Estimates from a network trained on simulations (not simulated directly):

With ML-r2SCAN, we obtain for the zinc manganese tungsten nitride ZnMn<sub>2</sub>WN<sub>4</sub> (Pmn2<sub>1</sub>) a CBM effective mass of 1.6 m0.

Calculations on the iridium selenide IrSe (R3m) with ML-r2SCAN yield a compression modulus of 145 GPa.

Calculations on the (101) facet of Mg-Zr-Y compound Mg<sub>2</sub>Zr<sub>3</sub>Y<sub>5</sub> (Immm) with ML-PBEsol yield a surface energy σ of 1.2 J/m2.

With ML-r²SCAN with HSE06 band edges, we obtain for the point defect N<sub>O</sub> in Ag<sub>3</sub>AsO<sub>4</sub> (Pmn2<sub>1</sub>) (remark: further charges may be stable) an ε(0/-1) − E<sub>v</sub> of 1.3 eV.

Calculations on the point defect La<sub>i</sub> in lanthanum copper phosphide La<sub>3</sub>Cu<sub>3</sub>P<sub>4</sub> (I-43d) (in the growth that favours it most) with ML-r²SCAN+rVV10 with HSE06 band edges (remark: further charges may be stable) yield a formation energy with the Fermi level at midgap of 6.3 eV.

Calculations on the Ba-Mg-Zn-Ga compound Ba<sub>2</sub>Mg<sub>4</sub>Zn<sub>3</sub>Ga (P-4m2) with ML-r2SCAN yield a compression modulus of 34 GPa.

Calculations on the Mg-Y-Zn compound Mg<sub>2</sub>Y<sub>2</sub>Zn<sub>3</sub> (R-3m) with ML-r2SCAN yield a ΔE<sub>f</sub> of -0.3 eV per atom.

With ML-r²SCAN+rVV10, we obtain for the NbAs (101)/Mg<sub>2</sub>GeO<sub>4</sub> (110) interface (remark: this method failed a lab check) a work of separation (WoS) of 2.1 J/m2.

With ML-r²SCAN+rVV10, we obtain for the radium titanium bismuth nitride RaTiBiN<sub>11</sub> (P1) a κ<sub>L</sub> (avg., isotopically pure, 300 K, r2SCAN-BTE) of 1.0 W m-1 K-1.

With ML-r2SCAN, we obtain for 83SiO<sub>2</sub>-8.8Sc<sub>2</sub>O<sub>3</sub>-5.3Al<sub>2</sub>O<sub>3</sub>-2.9Ta<sub>2</sub>O<sub>5</sub> glass (mol%) (remark: a learned potential made the glass) an estimated bandgap with tail states of 4.3 eV.

With ML-r²SCAN with HSE06 band edges, we obtain for Se on Al's site in Ag2Al2SeTe3 (C2) (in the growth that favours it most) (remark: further charges may be stable) a formation energy with the Fermi level at midgap of 2.1 eV.

With ML-r2SCAN, we obtain for the C–Nb antisite pair in zirconium niobium carbide Zr<sub>4</sub>NbC<sub>5</sub> (R-3m) (charge: 0) an E<sub>f</sub> (close antisite pair) of 12.4 eV.

With ML-r²SCAN+rVV10, we obtain for the NiSi<sub>2</sub> (111)/ML SnO contact an ideal work of separation (unrelaxed) of 0.9 J/m2.

Calculations on monolayer MoS2 on NbN(100) with ML-r²SCAN+rVV10 with HSE06 band edges (remark: this method failed a lab check) yield a φ<sub>Bn</sub> of 0.3 eV.

Calculations on 57HfO<sub>2</sub>-43TeO<sub>2</sub> glass (mol%) with ML-r²SCAN+rVV10 (remark: a learned potential made the glass) yield a density (d) of 7.3 g/cm³.

Calculations on Cu6TaNbSe8 (F-43m) with ML-r2SCAN yield an effective mass of a hole (m*<sub>h</sub>) of 0.9 m0.